Source of all values: a machine-learned model estimating the named method's output, not calculations or measurements. Some random noise has been added.

Entry for an extra Ni atom between lattice sites at the interface of V3Ge on Si(001) (remark: an idealized interface): ML-predicted r2SCAN best-site segregation energy (interface minus semiconductor interior) = -2.0 eV.
When interstitial Fe at the interface of Si(110) with an overlayer of Cu3Se2 (remark: an idealized interface) is treated with ML-predicted r2SCAN, the dopant segregation energy (best interface site relative to the semiconductor interior, negative if the interface is preferred) is -1.5 eV.
ML-predicted HSE06 puts the defect binding energy (pair and separate parts all uncharged, positive means bound) for the O monovacancy and one Si atom in place of a host O atom in adjacent positions in the GeO2 (P3121) lattice at 2.7 eV.
Applied to the K(110)/GaN(10-10) (wurtzite structure) boundary decorated with Zr impurities at 5.7e14 cm⁻² (remark: this method failed its lab check), ML-predicted r2SCAN+rVV10 gives the separation energy per unit area (after relaxation, impurity kept on the side that minimizes the energy) as about 0.71 J/m2.
This section concerns the S interstitial at the SiGe(110) face beneath a layer of HfN (remark: an idealized interface), whose interfacial segregation energy (energy at the preferred interface site, taking the semiconductor interior as zero) in ML-predicted r2SCAN is -3.02 eV.
The table lists the ML-predicted r2SCAN segregation energy (dopant energy at the best interface site minus that inside the semiconductor) for a substitutional Zn atom placed at the ScP (relaxed from COD 2310238)-on-Si(001) interface (remark: an idealized interface) as -2.3 eV.
